Estimates for ideal, clean interfaces

FeNi3(111) on top of AlSb(111)B was studied in ML-predicted r²SCAN+rVV10 (remark: this method failed a lab check: work of separation), where its work of separation equals 2.56 J/m².